Approximate values: calculated results with some random noise added.

Approximate PBE0 transition level ε(0/+1) measured from the VBM for the Hf-N pair (Hf_Al–N_O) in alpha-aluminum(III) oxide: 2.8 eV.
Note that the approximate r2SCAN lowest total energy found for defects 4.54 Å apart minus that of the nearest pair in the 0 charge state for the C-vacancy pair (C_O–v_O) in bixbyite diindium trioxide (Ia3̄) is about 1.46 eV.
System: monolayer PtS₂ contacted by WSi₂ (110) (remark: the sheet didn't stay whole; this method failed a lab check: a barrier's change between two contacts, against spectra); functional: approximate r2SCAN+rVV10 with HSE06 band edges; electron injection barrier: 1.4 eV.
Approximate r2SCAN | the N-Y pair (N_O–Y_Zr) in hafnium zirconate (HfZrO₄) (Pc, ordered alloy structure) | lowest total energy found for defects 4.18 Å apart minus that of the nearest pair in the -2 charge state | -0.34 eV
In approximate r2SCAN, the bulk-to-interface segregation energy ΔE_seg (Al₀.₂₅Ga₀.₇₅As bulk reference) associated with N substituting for As at the Al₀.₂₅Ga₀.₇₅As/GaAs(001) heterointerface (2D concentration of 1.56×10¹⁴ atoms per cm²) is about -0.01 eV.
For C on Al's site next to La on Al's site in α-Al2O3 (R-3c) (remark: C_Al–La_Al(-4) has rearranged away from the named sites; the host may rearrange around C_Al–La_Al(-4); C_Al–La_Al(-4) may not be converged; C_Al–La_Al(-5) can rearrange into a lower defect; C_Al–La_Al(-5) has rearranged away from the named sites; the host may rearrange around C_Al–La_Al(-5); C_Al–La_Al(-5) may not be converged), we find the approximate HSE06 transition level ε(-5/-4) measured down from the CBM to be about 1.76 eV.
The approximate r2SCAN number for the ideal work of separation with unrelaxed surfaces of crystalline Mo₃WN₄ on an a-Al₂O₃ substrate, with 4.5 O/nm² at the interface (remark: a learned potential made the glass) is about 2.9 J m-2.
Using approximate r2SCAN+rVV10 with HSE06 band edges, we find that the Ec(In₂Se₃-tet) - Ec(PtSTe) for an In2Se3-tet/PtSTe heterobilayer is about -0.4 eV.
Modelling BaSn0.5Ti0.5O3/PbZr0.75Sn0.25O3 on BaSn0.5Ti0.5O3(001) (remark: this method failed a lab check: barrier for electrons) with approximate dielectric-dependent hybrid + SOC, one finds that the Ec(PbZr₀.₇₅Sn₀.₂₅O₃) - Ec(BaSn₀.₅Ti₀.₅O₃) is -0.64 eV.
Within the approximate HSE06 approximation, the segregation energy from bulk Ge for C in place of Ge at the interface of GaAs on Ge(001) (1.55×10¹⁴ per cm²) takes the value -0.33 eV.
Turning to Li_i at the GaP/Si(001) heterointerface (2D concentration of 1.69×10¹⁴ atoms per cm²), the approximate r2SCAN bulk-to-interface segregation energy ΔE_seg (GaP bulk reference) amounts to about -0.4 eV.
